Properties predicted by machine learning for real and hypothetical materials (not simulated directly):

According to ML-RPBE, the (001) surface of Nb3P7O25 (space group P4/n) has a RPBE adsorption energy of H of 0.1 eV.
At the ML-RPBE level, the (101) surface of K3VCrB8C18 (space group P2/m) shows a RPBE adsorption energy of N of -0.1 eV.
At the ML-RPBE level, the (112) surface of PdAl3As2Te2 (space group P-4m2) shows a *CH₃ adsorption energy ΔE from RPBE of 0.4 eV.
At the ML model of the study of adsorption in HSE06+D4 (starting from r²SCAN's structures) level, the (11-21) surface of NbB2 (space group P6/mmm) shows an adsorption energy of hydrogen from HSE06 with the D4 dispersion correction of -0.6 eV.
At the ML-BEEF-vdW, on RPBE's structures level, the (0001) face of Co₂Cu (space group #164) shows an energy of adsorption Ead of oxygen at the BEEF-vdW level of 0.4 eV.
At the ML-r²SCAN level, the (001) surface of FeNi14Si (space group Cm) shows a r2SCAN-calculated hydrogen adsorption energy ΔE_H of -0.7 eV.
According to ML-RPBE, the (001) face of Sc₄In₂N (space group #139) has a RPBE adsorption energy of N of -0.8 eV.
According to ML-r²SCAN, the (100) surface of HfTi3C4 (space group Pm-3m) has a r2SCAN-calculated hydrogen adsorption energy ΔE_H of -0.7 eV.
According to ML-RPBE, the (150) surface of NbAgB3 (space group Cmcm) has a RPBE adsorption energy of H of -0.4 eV.
According to an ML model of the study of adsorption in HSE06+D4 (starting from r²SCAN's structures), the (001) surface of Ti2NbC3 (space group Pnma) has an adsorption energy of oxygen from HSE06 with the D4 dispersion correction of 0.5 eV.
According to an ML model of the study of adsorption in HSE06 (starting from r²SCAN's structures), the (001) face of yttrium oxytungstate (space group #19) has a HSE06 adsorption energy of H of 0.0 eV.
According to ML-RPBE, the (001) surface of Ba3Li2AgP3 (space group I212121) has a RPBE adsorption energy of H of 0.2 eV.